Machine-learning estimates (not calculations).

RuTe (Pnma) by ML-r2SCAN+rVV10 => cohesive energy 4.58 eV/atom
Pt3Sn2Ni3Al (P31m, No. 157) by ML-r2SCAN => mean sound speed 2.28 km/s
BeMgSe2 (Pna21, No. 33), at 300 K by ML-r2SCAN => isochoric heat capacity 1.70 MJ/(m³ K)
B6H12O2 (P-1) by ML-r2SCAN+rVV10 => volume 8.25 Å³/atom